Properties predicted by machine learning (not first-principles results)

Within ML-DFT (r2SCAN), Mn2ZnGd (space group I4/mmm) is found to have an energy of cohesion of 3.14 eV per atom.
Hf8SnTePb2C5 (space group R3m) was studied in ML-DFT (r2SCAN), where its ε_2 at 633 nm equals 15.9.
Within ML-HSE06+D3, BiAl2Se4 (space group P4/nnc) is found to have a mean atomic volume of 25.4 Å³/atom.
Within ML-DFT (r2SCAN), FeTaN2 (space group P2/m) is found to have a longitudinal sound velocity v_L of 6.03 km/s.
Within ML-DFT (r2SCAN), Ga2Co2Sr2B (space group C2/m) is found to have an ω_p,min of 1.47 eV.
IrFeHfSc (space group F-43m) was studied in ML-DFT (r2SCAN), where its interconnect figure of merit ρλ equals 22.5 ×10⁻¹⁶ Ω m².
Al3Ti2Zr3 (space group P6_3/mcm) was studied in ML-DFT (r2SCAN), where its ε_2^inter(1 eV) equals 32.2.
Within ML-DFT (r2SCAN), GaPa2KO5F3 (space group P2_1) is found to have a maximum phonon wavenumber of 749 cm^-1.
Within ML-DFT (r2SCAN), Zn3Cu2Ba (space group P6/mmm) is found to have an electrical resistivity times electron mean free path (ρ·λ) for transport along the best axis of 9.1 ×10⁻¹⁶ Ω m².
Within ML-DFT (r2SCAN), the (30-1) surface of Sr9La3Al13Ni12C (space group Cm) is found to have an isotropic part of the surface stress tensor (positive for tension) of 0.56 N/m.
TiGa3O6 (space group P2_1/m) was studied in ML-r2SCAN+U, where its estimated volume deformation potential of the band gap a_V equals -1.15 eV.
Within ML-DFT (r2SCAN), a neutral Pd vacancy in LaPd2Cu (space group I4/mmm) (Pd-rich) is found to have a ΔM_tot of -0.01 μ_B.
Within ML-DFT (r2SCAN), TaZnSMg (space group P-6m2) is found to have a C13 of 52 GPa.
Within ML-DFT (r2SCAN), ScHf2N (space group P21/m) is found to have an energy of cohesion of 6.47 eV per atom.
Pt2MnPd2W (space group Pmc2_1) was studied in ML-DFT (r2SCAN), where its spin polarization of the density of states at the Fermi level equals -2 %.
CeNa2F6 (space group P321) was studied in ML-DFT (r2SCAN), where its energy separation to the next conduction band of the same spin equals 0.01 eV.
Within ML-r2SCAN+rVV10, SnMg2Se4 (space group I-42m) (temperature: 300 K) is found to have a phonon frequency at which cumulative κ_lat reaches 50% of the total of 35.1 cm^-1.
vanadyl sulfate (space group Pnma) (temperature: 300 K) was studied in ML-r2SCAN+U, where its κ_L at 100 nm grain size equals 2.82 W m⁻¹ K⁻¹.
Within ML-DFT (r2SCAN), CoCeOSe2 (space group C2/m) is found to have a largest phonon band gap of 60 cm^-1.
Within ML-DFT (r2SCAN), Mn10Sc4Zr9Hf6 (space group Cm) is found to have a longitudinal sound velocity v_L of 4.36 km/s.
Ga3YCaO7 (space group Cmm2) was studied in ML-DFT (r2SCAN), where its E_coh with spin-orbit coupling equals 5.54 eV per atom.
Within ML-r2SCAN+U, HgVS2O8 (space group C2/m) is found to have an E_ZPE of 90 meV per atom.
C12H14AgN7O3 (space group C2/c) was studied in ML-hybrid DFT (HSE06), where its estimated E_g^dir equals 3.34 eV.
Within ML-r2SCAN+U, PtMnO4 (space group P2_12_12) is found to have an average phonon frequency ⟨ω⟩ of 420 cm^-1.
Within ML-hybrid DFT (HSE06), CdRb4P5O15I (space group P4) is found to have an optical reflectivity at photon energies below E_g of 0.0473.
Within ML-r2SCAN with HSE06 band edges, a rubidium vacancy (V_Rb) in rubidium aluminate (space group P6_3/mmc) (remark: further charges may be stable) is found to have a (0/-) acceptor level below the conduction band of 4.37 eV.
Within ML-hybrid DFT (HSE06), zinc rhodium oxide spinel is found to have a refractive index (RI) of 2.42.
Pd(001) on Nb2C(0001) (anti-CdI2 structure) was studied in ML-r2SCAN+rVV10, where its interfacial distance equals 2.13 Å.
Within ML-r2SCAN+rVV10, the AlN(11-20)/SrCaGe(001) interface is found to have an interfacial dipole energy of 0.98 eV.
Fe4As2O9 (space group P321) was studied in ML-r2SCAN+U+rVV10, where its min(E_non-FM) − E_FM equals -143 meV per magnetic atom.
MnH2V2O7 (space group C2/c) (at 300 K) was studied in ML-r2SCAN+U, where its phonon frequency at which cumulative κ_lat reaches 90% of the total equals 211 cm^-1.
Within ML-DFT (r2SCAN), Au2Sr5NF13 (space group P4/mcc) is found to have a Poisson's ratio ν of 0.324.